Estimates, from a fitted model

# ML-estimated heat of formation [eV/atom]; ML-estimated melting point [K]; ML-estimated thermal conductivity [W/(m K)]; ML-estimated rigidity [gigapascals]
GdO2 is -3.28, 2426, 5.3, 65
La5Ir2 is -0.58, 1239, 1.09, 16.1
GaSbBr₆ is -0.84, 459, 0.57, 6.3
I4/mmm V4P3 is -0.83, 1973, 8.5, 105
Tb2C2O7 is -2.79, 1534, 2.02, 51
neodymium diselenide is -1.82, 1863, 3.15, 37.3
OP₂Si₂ is -1.02, 1530, 11.2, 32.5
Na₂Fe₂HgI₁₀ is -0.60, 581, 0.69, 5.5
LiAgO is -1.09, 1053, 2.94, 22.3
NaAlS₂ is -1.47, 1269, 3.18, 15.2
Ti₅Mg₃ is 0.01, 1348, 17.1, 39.4
IF is -0.87, 352, 1.21, 7.2
K₈GeTe₆ is -1.04, 963, 0.79, 7.0
La0.8Y0.2Se is -2.20, 2215, 17.4, 30.2
Ni₄IrO₆ (#167) is -1.13, 1666, 7.3, 66
Nb9P4Pd6 is -0.68, 1755, 5.1, 80
P5O9 is -2.13, 544, 4.89, 13.8
InPb3 is -0.07, 534, 21.8, 9.8
KAs₂ is -0.41, 908, 1.18, 9.0
Hf₂Ag₆S₇ is -0.76, 1212, 0.475, 15.3
Sn2O6 is -1.18, 1234, 10.4, 54
MgTiFeBrO4 is -2.47, 1530, 4.11, 40.7
BPt₂ is -0.21, 1526, 41.8, 62
Li₄Au₂O₅ is -1.32, 1096, 3.14, 40.2